{"compound": "La2N3H3", "space_group": "P-1", "system": "(1-22) surface", "method": "ML-DFT (r2SCAN)", "filled surface states above valence top [eV]": 0.153}
{"compound": "orthorhombic strontium metaniobate(1 2 1) surface", "space_group": "Pbam", "method": "ML-DFT (r2SCAN)", "filled surface states above valence top [eV]": 0.358}
{"compound": "cubic O6Sr2TeZn(1 1 0) surface", "space_group": "Fm-3m", "method": "ML-DFT (r2SCAN)", "filled surface states above valence top [eV]": 0.471}
{"compound": "tetragonal MnNaP(1 0 2) surface", "space_group": "P4/nmm", "method": "ML-DFT (r2SCAN)", "filled surface states above valence top [eV]": 0.153}
{"compound": "triclinic AsBaBiO5(0 1 0) surface", "space_group": "P-1", "method": "ML-DFT (r2SCAN)", "filled surface states above valence top [eV]": 0.198}
{"compound": "Ba3CdTa2O9", "space_group": "P-3m1", "system": "(10-10) surface", "method": "ML-DFT (r2SCAN)", "filled surface states above valence top [eV]": 0.173}
{"compound": "orthorhombic Al2Ba2Se5(1 0 2) surface", "space_group": "Aea2", "method": "ML-DFT (r2SCAN)", "filled surface states above valence top [eV]": 0.239}
{"compound": "monoclinic Bi2LaS6Sr(1 2 -1) surface", "space_group": "P2_1/c", "method": "ML-r²SCAN+rVV10", "filled surface states above valence top [eV]": 0.202}
{"compound": "triclinic H4O8P2Sr(0 1 0) surface", "space_group": "P1", "method": "ML-DFT (r2SCAN)", "filled surface states above valence top [eV]": 0.381}
{"compound": "LaSnO4", "space_group": "P21/c", "system": "(102) surface", "method": "ML-DFT (r2SCAN)", "filled surface states above valence top [eV]": 0.309}
{"compound": "orthorhombic cadmium metagermanate(1 0 0) surface", "space_group": "Pnma", "method": "ML-DFT (r2SCAN)", "filled surface states above valence top [eV]": 0.362}
{"compound": "tetragonal Ca4GeSe5(1 1 0) surface", "space_group": "I4", "method": "ML-r²SCAN+rVV10", "filled surface states above valence top [eV]": 0.167}
{"compound": "LaAlTiO5", "space_group": "C2/c", "system": "(110) surface", "method": "ML-DFT (r2SCAN)", "filled surface states above valence top [eV]": 0.286}
{"compound": "monoclinic Ca2MnO7V(0 1 0) surface", "space_group": "Cm", "method": "ML-DFT (r2SCAN)", "filled surface states above valence top [eV]": 0.266}
{"compound": "orthorhombic AlAsSe5Sr2(2 0 1) surface", "space_group": "Cmc2_1", "method": "ML-r²SCAN+rVV10", "filled surface states above valence top [eV]": 0.215}
{"compound": "monoclinic lanthanum orthovanadate(1 1 0) surface", "space_group": "C2/c", "method": "ML-DFT (r2SCAN)", "filled surface states above valence top [eV]": 0.165}
{"compound": "trigonal CaO6SiW(11-20) surface", "space_group": "P312", "method": "ML-DFT (r2SCAN)", "filled surface states above valence top [eV]": 0.67}
{"compound": "monoclinic NaO3SrY(1 0 -2) surface", "space_group": "P2_1/c", "method": "ML-DFT (r2SCAN)", "filled surface states above valence top [eV]": 0.245}
{"compound": "orthorhombic ordered Ba0.5Sr0.5F2(1 1 0) surface", "space_group": "Cmc2_1", "method": "ML-DFT (r2SCAN)", "filled surface states above valence top [eV]": 0.273}
{"compound": "monoclinic O48PbW12Zn11(0 0 1) surface", "space_group": "C2", "method": "ML-DFT (r2SCAN)", "filled surface states above valence top [eV]": 0.202}
{"compound": "triclinic CeO8Ti3(-2 1 1) surface", "space_group": "P-1", "method": "ML-DFT (r2SCAN)", "filled surface states above valence top [eV]": 0.194}
{"compound": "RbLiMoO4", "space_group": "P63", "system": "(0001) surface", "method": "ML-r²SCAN+U", "filled surface states above valence top [eV]": 0.297}
{"compound": "orthorhombic strontium diarsenate(1 0 1) surface", "space_group": "Pnma", "method": "ML-DFT (r2SCAN)", "filled surface states above valence top [eV]": 0.269}
{"compound": "monoclinic MoNaO6Tl2(0 1 0) surface", "space_group": "C2/m", "method": "ML-DFT (r2SCAN)", "filled surface states above valence top [eV]": 0.220}
{"compound": "orthorhombic InO3Sc(1 0 2) surface", "space_group": "Pnma", "method": "ML-DFT (r2SCAN)", "filled surface states above valence top [eV]": 0.420}
{"compound": "rhombohedral lithium chromite(10-11) surface", "space_group": "R-3m", "method": "ML-r²SCAN+U", "filled surface states above valence top [eV]": 0.354}
{"compound": "hexagonal Co2O9Th3(0001) surface", "space_group": "P6_3/m", "method": "ML-r²SCAN+U", "filled surface states above valence top [eV]": 0.188}
{"compound": "CsRbCu2TiO4", "space_group": "Ima2", "system": "(110) surface", "method": "ML-r²SCAN+rVV10", "filled surface states above valence top [eV]": 0.201}
{"compound": "TaMoO4", "space_group": "P2/c", "system": "(100) surface", "method": "ML-r²SCAN+U", "filled surface states above valence top [eV]": 0.374}
{"compound": "orthorhombic ordered Cd0.25Zn0.75O(0 1 0) surface", "space_group": "Pmn2_1", "method": "ML-DFT (r2SCAN)", "filled surface states above valence top [eV]": 0.242}
{"compound": "Zn2SiSe4", "space_group": "Pnma", "system": "(011) surface", "method": "ML-DFT (r2SCAN)", "filled surface states above valence top [eV]": 0.365}
{"compound": "tetragonal F6Na2Zn(1 0 0) surface", "space_group": "I4/mmm", "method": "ML-DFT (r2SCAN)", "filled surface states above valence top [eV]": 0.180}